Within ML-r2SCAN+rVV10 with HSE06 band edges, Fm-3m NaBr(100) on Pnma YScO3(100) is found to have a valence band discontinuity ΔE_v (positive if higher in NaBr) of -0.39 eV.